Neural-network predictions for materials that may not exist (not calculations)

ML-r2SCAN meta-GGA gives the (100) surface of SiS2 (Pa-3) a valence band maximum below the vacuum level of 5.98 eV. ML-HSE06 + SOC predicts that an InGaP (In content 31.25%)/AlGaAs (Al content 12.5%) heterostructure grown on GaAs(001) (remark: this method failed a lab check) has a barrier height for electrons going from In0.3125Ga0.6875P to Al0.125Ga0.875As of -0.18 eV. ML-r²SCAN+rVV10 predicts that Al2TcAgHgTe4S4 (Cc, #9) has a m_e* of 1.20 mₑ. ML-HSE06 hybrid DFT predicts that WSeS4 (P21/c, #14) has a predicted E_gap of 1.58 eV. ML-r²SCAN+U+rVV10 and HSE06 predicts that CrOI (Pmmn, #59) has a clamped-ion dielectric permittivity ε(∞) of 5.57. ML-r2SCAN meta-GGA gives CsRhSiSeS3(0001) (R-3, #148) a valence band maximum below the vacuum level of 3.89 eV. ML-r²SCAN+rVV10 gives a neutral vacancy on the sulfur sublattice in WS2 (R3m, #160) (sulfur chemical potential at its upper limit) a ΔE_f of 3.25 eV. ML-r2SCAN meta-GGA predicts that YRh2Pb3 (Pmc21, #26) has a ħω_p of 2.94 eV. ML-r2SCAN meta-GGA gives Rb3BiO (Cm, #8) (remark: without LO-TO splitting) a maximum zone-center phonon frequency (no LO-TO splitting) of 447 cm^-1. ML-r²SCAN+rVV10 gives CuNi2Te3 (P21/m) a formation enthalpy of -0.14 eV per atom. ML-r²SCAN+rVV10 gives a-Te5Se95 (remark: a learned potential made the glass) an energy of formation from the elements of 0.09 eV per atom. ML-r2SCAN meta-GGA predicts that SrLi3Ge(100) (P4/nmm, #129) has an E_vac − E_F of 2.81 eV.